Surrogate-model predictions

At the ML-predicted r2SCAN+rVV10 level, P4/mmm BaNb4O6(001) on I4/mcm CuAl2(110) shows a work of separation of 1.3 J/m².